Within ML-HSE06 with spin–orbit coupling, the AlP$_{1-x}$Sb$_{x}$ (x = 0.125)–Al$_{x}$Ga$_{1-x}$As (x = 0.375) heterointerface, pseudomorphic on GaAs(001) (remark: this method failed a lab check) is found to have a conduction-band offset (Al$_{0.375}$Ga$_{0.625}$As minus AlP$_{0.875}$Sb$_{0.125}$) of 0.57 eV.
Within ML-r2SCAN meta-GGA, Pd$_{2}$Ir$_{4}$Au in C2/m, monoclinic is found to have a plasma energy ħω_p of 4.81 eV.
CaCdO$_{2}$ in Pnma, orthorhombic was studied in ML-r2SCAN meta-GGA, where its valence-band hole effective mass equals 1.49 m_e.
KCaBiUO$_{7}$ in Ama2, orthorhombic was studied in ML-r2SCAN meta-GGA, where its isotope-pure κ$_{ph}$ at room temperature, averaged over directions (BTE, r2SCAN) equals 1.89 W m-1 K-1.